Surrogate-model predictions

## 4H-SiC (P63mc), B on C's site next to F on C's site
ML-predicted HSE results
pairing energy (neutral defects, positive = bound): 3.26 eV

## w-aluminium nitride, Sn_Al-Ta_Al complex
ML-estimated HSE results
pairing energy ((Sn_Al-Ta_Al)′′ from Sn_Al′ + Ta_Al′, positive = bound): 1.08 eV

## hexagonal gallium mononitride, Mg_Ga-Ti_Ga complex
ML-predicted HSE results
pairing energy ((Mg_Ga-Ti_Ga)^{×} from Mg_Ga′ + Ti_Ga^{•}, positive = bound): 0.6 eV

## monoclinic HfO2 (P21/c), Ag on Hf's site next to a vacancy of Hf
ML-predicted HSE results
pairing energy ((Ag_Hf-V_Hf)′ from Ag_Hf′ + V_Hf^{×}, positive = bound): 1.2 eV

## diamond cubic elemental silicon, Mn_i-Ni_i complex
ML-predicted HSE results
pairing energy (neutral defects, positive = bound): 0.34 eV

## diamond (carbon), As_C-Sc_C complex
ML-predicted HSE results
pairing energy ((As_C-Sc_C)^{×} from As_C^{•} + Sc_C′, positive = bound): 0.4 eV

## cubic scandium sesquioxide, Hf_Sc-Nb_Sc complex
estimated HSE results
pairing energy ((Hf_Sc-Nb_Sc)^{••} from Hf_Sc^{•} + Nb_Sc^{•}, positive = bound): -0.14 eV

## monoclinic zirconium(IV) oxide (P21/c), Y_Zr-Ni_i complex
ML-estimated HSE results
pairing energy ((Y_Zr-Ni_i)′′ from Y_Zr′ + Ni_i′, positive = bound): 0.09 eV